Learned estimates of DFT results for materials that may not exist (not first-principles results)

Task: estimate the ML-r²SCAN+rVV10 result for Sr2Se3 (Cmc21) (at 300 K).
Answer: 90% thermal conductivity accumulation frequency 113 cm^-1

Task: estimate the ML-r²SCAN+rVV10 result for La3AgTiSe7 (P63) (at 300 K).
Answer: 90% thermal conductivity accumulation frequency 86 cm^-1

Task: estimate the ML-r²SCAN result for Ba2In2O5 (Pnma) (at 300 K).
Answer: 90% thermal conductivity accumulation frequency 188 cm^-1

Q: What does ML-r²SCAN+U give for LiMnO(PO4) (P-1, triclinic) (for T = 300 K)?
A: The 90% thermal conductivity accumulation frequency is 340 cm^-1.

Q: What does ML-r²SCAN give for BiZrO4 (P-1, triclinic) (for T = 300 K)?
A: The 90% thermal conductivity accumulation frequency is 223 cm^-1.

Task: estimate the ML-r²SCAN+rVV10 result for Bi2HgS4 (C2/m, monoclinic) (for T = 300 K).
Answer: 90% thermal conductivity accumulation frequency 102 cm^-1

Task: estimate the ML-r²SCAN+rVV10 result for LiGaS2 (P-4m2, tetragonal) (for T = 300 K).
Answer: 90% thermal conductivity accumulation frequency 148 cm^-1

Task: estimate the ML-r²SCAN result for Nd2Cd2SiO7 (P-421m) (at 300 K).
Answer: 90% thermal conductivity accumulation frequency 140 cm^-1

Task: estimate the ML-r²SCAN result for K3Ta3O6(YO3)2 (P-62m, hexagonal) (for T = 300 K).
Answer: 90% thermal conductivity accumulation frequency 298 cm^-1

Task: estimate the ML-r²SCAN+rVV10 result for RhBr3 (C2/m, monoclinic) (for T = 300 K).
Answer: 90% thermal conductivity accumulation frequency 90 cm^-1

Task: estimate the ML-r²SCAN result for Na4Y4Cd2Si5S20 (I-4, tetragonal) (for T = 300 K).
Answer: 90% thermal conductivity accumulation frequency 131 cm^-1

Q: What does ML-r²SCAN give for Sr3LaRuIrO9 (P63mc, hexagonal) (for T = 300 K)?
A: The 90% thermal conductivity accumulation frequency is 238 cm^-1.

Q: What does ML-r²SCAN give for Li6SiO4(SO4) (I41/amd, tetragonal) (for T = 300 K)?
A: The 90% thermal conductivity accumulation frequency is 218 cm^-1.

Q: What does ML-r²SCAN+U give for Na2MgW2O8 (P-1) (at 300 K)?
A: The 90% thermal conductivity accumulation frequency is 279 cm^-1.

Task: estimate the ML-r²SCAN result for Al2NP (P-4m2, tetragonal) (for T = 300 K).
Answer: 90% thermal conductivity accumulation frequency 278 cm^-1

Task: estimate the ML-r²SCAN result for K2CdGeSe2S2 (Fmm2) (at 300 K).
Answer: 90% thermal conductivity accumulation frequency 106 cm^-1